Neural-network predictions for real and hypothetical materials.

Cr on Si(001), with segregated Li by ML-DFT-r2SCAN => interface energy 0.97 J/m²
GeSb2Te4 in R3m, tin substitutional on antimony by ML-r2SCAN+rVV10 with HSE06 band edges (remark: further charges may be stable) => transition level above valence band (0/-1) 0.00 eV